ML estimates for real and hypothetical materials (not first-principles results).

With ML-DFT-HSE06, we obtain for a C substitutional on As in CuGa2AsSe2 (I-4m2) (remark: further charges may be stable) an acceptor ionization energy (0/-) of 0.04 eV.